Estimated by a model fitted to DFT

Calculations on Sn(110) (I4$_{1}$/amd) on top of ZnSb(010) (Pbca) with ML-predicted r2SCAN+rVV10 (remark: this method failed a lab check: work of separation) yield a W$_{sep}$ of 0.85 J m⁻².

Calculations on Ta$_{2}$Ni(211) (I4/mcm) on top of Mo$_{2}$N(101) (I4$_{1}$/amd) with ML-predicted r2SCAN+rVV10 yield a W$_{sep}$ of 5.81 J m⁻².

With ML-predicted r2SCAN+rVV10, we obtain for the Si-terminated La$_{2}$SiO$_{5}$(010)–Cu(001) interface (remark: this method failed a lab check: a work of adhesion's change between two substrates) a W$_{sep}$ of 0.92 J m⁻².

With ML-predicted r2SCAN+rVV10, we obtain for YIr$_{2}$(100) (Fd$\bar{3}$m) on top of La$_{3}$TaO$_{7}$(100) (Cmcm) (remark: this method failed a lab check: work of separation) a W$_{sep}$ of 2.41 J m⁻².

Calculations on Cd(0001) on Nb-ended NbB2(0001) (aluminium diboride structure) with ML-predicted r2SCAN+rVV10 (remark: this method has passed no lab check, and failed one on pairs that react) yield a W$_{sep}$ of 3.21 J m⁻².

Calculations on LaSF(001) (P4/nmm) on top of Ba$_{4}$Sb$_{2}$O(001) (I4/mmm) with ML-predicted r2SCAN+rVV10 yield a W$_{sep}$ of 0.4 J m⁻².

With ML-predicted r2SCAN+rVV10, we obtain for ZrAl$_{3}$(101) (I4/mmm) on top of KErS$_{2}$(10$\bar{1}$4) (R$\bar{3}$m) (remark: this method failed a lab check: work of separation) a W$_{sep}$ of 1.02 J m⁻².

Calculations on NiSb$_{2}$(101) (Pnnm) on top of ZrW$_{2}$(111) (Fd$\bar{3}$m) with ML-predicted r2SCAN+rVV10 yield a W$_{sep}$ of 3.2 J m⁻².